Estimates, from a fitted model

Columns: ML-estimated C11 [GPa]; ML-estimated characteristic Debye temperature [kelvin]; ML-estimated melting point [K]; ML-estimated nanoindentation hardness [HV]; ML-estimated Young's modulus [GPa]
Ti0.97Au0.03 is 164 369 1673 210 115
Hf3As4 is 207 290 2091 644 156
SnCO3 is 55 254 730 310 34.9
C₀.₉₈B₀.₀₂ is 950 1903 2194 9000 911
Pd₀.₉₇Te₀.₀₃ is 224 259 1715 90 121
Ca₂Cu₄HgF₁₄ is 110 345 1080 300 76
Se0.1C0.9 is 228 480 1329 1700 94
Y₄AlPt₆Ge₆ is 198 258 1713 709 131